Estimates for ideal, clean interfaces

With ML-estimated r2SCAN+rVV10, we obtain for tetragonal WSi2(110) on tetragonal NbP(101) a work of separation (WoS) of 3.29 J m⁻².

With ML-estimated r2SCAN+rVV10, we obtain for tetragonal Nb3Si(100) on cubic Y2Ti2O7(100) (remark: this method failed a lab check: work of separation) a work of separation (WoS) of 1.78 J m⁻².

With ML-estimated r2SCAN+rVV10, we obtain for P63mc InN(0001)B on P-3m1 Li2CeN2(0001) a work of separation (WoS) of 1.69 J m⁻².

With ML-estimated r2SCAN+rVV10, we obtain for Pm-3m SrHg(110) on P63/mmc InGaO3(11-20) (remark: this method failed a lab check: work of separation) a work of separation (WoS) of 2.24 J m⁻².

Calculations on cubic CoO(100) on cubic SrS(100) with ML-estimated r2SCAN+rVV10 yield a work of separation (WoS) of 0.63 J m⁻².

With ML-estimated r2SCAN+rVV10, we obtain for orthorhombic Y3Ge5(010) on monoclinic Pd7Se2(001) a work of separation (WoS) of 2.81 J m⁻².

With ML-estimated r2SCAN+rVV10, we obtain for zinc-blende ZnTe(111)A on monoclinic Ba2Bi2O5(10-1) a work of separation (WoS) of 0.65 J m⁻².

With ML-estimated r2SCAN+rVV10, we obtain for cubic MgPd(100) on chalcopyrite AgInTe2(001) (remark: this method failed a lab check: work of separation) a work of separation (WoS) of 1.89 J m⁻².

Calculations on fcc Pd(100) on hexagonal InGaO3(0001) with ML-estimated r2SCAN+rVV10 (remark: this method failed a lab check: work of separation) yield a work of separation (WoS) of 1.31 J m⁻².

Calculations on tetragonal FePt(001) on hexagonal Ru(0001) with ML-estimated r2SCAN+rVV10 yield a work of separation (WoS) of 5.11 J m⁻².

Calculations on cubic Ca(111) on cubic LaPb3(100) with ML-estimated r2SCAN+rVV10 yield a work of separation (WoS) of 1.58 J m⁻².

With ML-estimated r2SCAN+rVV10, we obtain for η′-Cu6Sn5(001) on orthorhombic FeP2(010) (remark: this method failed a lab check: work of separation) a work of separation (WoS) of 1.72 J m⁻².

With ML-estimated r2SCAN+rVV10, we obtain for orthorhombic InGaN2(100) [wurtzite (11-20)] on trigonal SrGeTeO6(11-20) a work of separation (WoS) of 1.22 J m⁻².

With ML-estimated r2SCAN+rVV10, we obtain for hexagonal Zn(0001) on tetragonal SrMoO4(001) (remark: this method failed a lab check: work of separation) a work of separation (WoS) of 0.45 J m⁻².

Calculations on hexagonal YGa2(10-11) on monoclinic Pd7Se2(10-1) with ML-estimated r2SCAN+rVV10 yield a work of separation (WoS) of 2.98 J m⁻².

Calculations on hexagonal Ru7B3(0001) on cubic AlP(111)B with ML-estimated r2SCAN+rVV10 (remark: this method failed a lab check: work of separation) yield a work of separation (WoS) of 3.81 J m⁻².

Calculations on hexagonal Ta2AlC(0001) on monoclinic MoO2(010) with ML-estimated r2SCAN+rVV10 yield a work of separation (WoS) of 3.68 J m⁻².

Calculations on Sc(0001) on Y2Si2O7(111) (thortveitite structure) with ML-estimated r2SCAN+rVV10 (remark: this method failed a lab check: a work of adhesion's change between two substrates) yield an interfacial cleavage energy of 1.7 J m⁻².

Calculations on cubic LuPd(100) on tetragonal AgTaF6(001) with ML-estimated r2SCAN+rVV10 (remark: this method failed a lab check: work of separation) yield a work of separation (WoS) of 2.08 J m⁻².

With ML-estimated r2SCAN+rVV10, we obtain for orthorhombic BaNb2O6(010) on monoclinic ScNbO4(110) a work of separation (WoS) of 0.91 J m⁻².

With ML-estimated r2SCAN+rVV10, we obtain for hexagonal ZrB2(10-11) on cubic V3Sb(100) a work of separation (WoS) of 3.75 J m⁻².

With ML-estimated r2SCAN+rVV10, we obtain for hexagonal SrAg5(0001) on cubic Laves phase YNi2(111) a work of separation (WoS) of 2.31 J m⁻².

With ML-estimated r2SCAN+rVV10, we obtain for face-centered cubic Ag(110) on rhombohedral MgTiO3(10-14) (remark: this method failed a lab check: work of separation) a work of separation (WoS) of 0.76 J m⁻².

With ML-estimated r2SCAN+rVV10, we obtain for delafossite PtCoO2(11-20) on cubic TiRu(110) a work of separation (WoS) of 3.75 J m⁻².

With ML-estimated r2SCAN+rVV10, we obtain for hexagonal TiB2(10-11) on L10 NbIr(101) a work of separation (WoS) of 4.35 J m⁻².

Calculations on Imma BaAg2(011) on I4/mmm Pr2O2Te(103) with ML-estimated r2SCAN+rVV10 (remark: this method failed a lab check: work of separation) yield a work of separation (WoS) of 0.75 J m⁻².

Calculations on cubic NbO(110) on orthorhombic Ag2SeO4(011) with ML-estimated r2SCAN+rVV10 (remark: this method failed a lab check: work of separation) yield a work of separation (WoS) of 1.97 J m⁻².

With ML-estimated r2SCAN+rVV10, we obtain for face-centered cubic Ag(100) on orthorhombic YGe(111) a work of separation (WoS) of 1.78 J m⁻².

Calculations on P63/m Nb3S4(10-10) on I-42m V3S(100) with ML-estimated r2SCAN+rVV10 yield a work of separation (WoS) of 2.54 J m⁻².

With ML-estimated r2SCAN+rVV10, we obtain for α-Pt2Si(100) on B2 HoMg(100) a work of separation (WoS) of 3.75 J m⁻².

With ML-estimated r2SCAN+rVV10, we obtain for P4/mmm MnPt(001) on P63/mmc MnAs(10-10) a work of separation (WoS) of 2.52 J m⁻².

Calculations on fcc Pt(111) on stannite Cu2CdGeTe4(110) with ML-estimated r2SCAN+rVV10 (remark: this method failed a lab check: work of separation) yield a work of separation (WoS) of 2 J m⁻².